Properties predicted by machine learning for materials that may not exist

- YbGd2Bi4Se2 in P1, Ga on Se's site: ML-HSE (remark: further charges may be stable) (+1/0) CTL above the VBM 0.24 eV
- BaRb2GeTe4 in P212121, orthorhombic, antisite tellurium on the germanium sublattice: ML-r²SCAN+rVV10 with HSE06 band edges (remark: further charges may be stable) (+1/0) CTL above the VBM 0.44 eV
- M-Ta3LiO8, magnesium incorporated on the lithium sublattice: ML-r²SCAN with HSE06 band edges (remark: further charges may be stable) (+1/0) CTL above the VBM 4.73 eV
- Ga2CaO4 in Imma, orthorhombic, antisite gallium on the calcium sublattice: ML-HSE (remark: further charges may be stable) (+1/0) CTL above the VBM 4.00 eV
- Hf3SiO8 in I-42m, tetragonal, niobium incorporated on the hafnium sublattice: ML-r²SCAN with HSE06 band edges (remark: further charges may be stable) (+1/0) CTL above the VBM 3.84 eV
- Pb4Pt4Se3S5 in P312, trigonal, lithium interstitial: ML-HSE (remark: further charges may be stable) (+1/0) CTL above the VBM 0.92 eV
- CdSnSm2O6 in R-3, rhombohedral, oxygen self-interstitial: ML-r²SCAN with HSE06 band edges (remark: further charges may be stable; 4f levels left out) (+1/0) CTL above the VBM 0.66 eV
- RuTe2 in Pnnm, orthorhombic, iodine incorporated on the tellurium sublattice: ML-HSE (remark: further charges may be stable) (+1/0) CTL above the VBM 0.66 eV
- BaSi7P10 in P1, Ti on Ba's site: ML-r²SCAN with HSE06 band edges (remark: further charges may be stable) (+1/0) CTL above the VBM 0.60 eV
- Ta2Pd3Se8 in Pbam, F on Se's site: ML-HSE (remark: further charges may be stable) (+1/0) CTL above the VBM 0.72 eV
- CdAs2 in Aea2, orthorhombic, tantalum incorporated on the cadmium sublattice: ML-HSE (remark: further charges may be stable) (+1/0) CTL above the VBM 0.97 eV
- MgAs2 in I4122, Se on As's site: ML-DD-RSH-CAM (remark: further charges may be stable) (+1/0) CTL above the VBM 1.46 eV